a-ScO0.91N0.39 on top of Si was studied in ML-r²SCAN with hybrid band edges (remark: a learned potential made the glass; this method failed a lab check), where its ΔE_c (Sc1O0.91N0.39 relative to Si) equals 1.10 eV. a-Al0.5La0.5O1.29N0.14 on top of 1L MoS2 was studied in ML-r²SCAN with hybrid band edges (remark: a learned potential made the glass; this method failed a lab check), where its ΔE_c (Al0.5La0.5O1.29N0.14 relative to MoS2) equals 3.17 eV. Within ML-r²SCAN with hybrid band edges, a-Sc0.9Mg0.1O1.45 on top of Si (remark: a learned potential made the glass; this method failed a lab check) is found to have a ΔE_c (Sc0.9Mg0.1O1.45 relative to Si) of 1.62 eV. Within ML-r²SCAN with hybrid band edges, a-LaScO3 on top of SiGe (remark: a learned potential made the glass; this method failed a lab check) is found to have a ΔE_c (LaScO3 relative to SiGe) of 2.21 eV. Within ML-r²SCAN with hybrid band edges, amorphous In0.8Sc0.2O0.91N0.39 on GaN (remark: a learned potential made the glass; this method failed a lab check) is found to have a ΔE_c (In0.8Sc0.2O0.91N0.39 relative to GaN) of -1.29 eV. a-Si0.7Nd0.3O1.85 on top of 4H-SiC was studied in ML-r²SCAN with hybrid band edges (remark: a learned potential made the glass; this method failed a lab check; 4f levels left out), where its ΔE_c (Si0.7Nd0.3O1.85 relative to 4H-SiC) equals 2.15 eV. Within ML-r²SCAN with hybrid band edges, amorphous ZrTiO4 on 4H-SiC (remark: a learned potential made the glass; this method failed a lab check) is found to have a ΔE_c (ZrTiO4 relative to 4H-SiC) of -0.20 eV. a-Er0.6Sc0.4O1.5 on top of 1L WS2 was studied in ML-r²SCAN with hybrid band edges (remark: a learned potential made the glass; this method failed a lab check; 4f levels left out), where its ΔE_c (Er0.6Sc0.4O1.5 relative to WS2) equals 2.95 eV.